The point defect O$_{\mathrm{As}}$ in AuGeAs (#5) was studied in ML-r2SCAN with HSE06 band edges (remark: further charges may be stable), where its (0/+) CTL above the VBM equals 0.37 eV.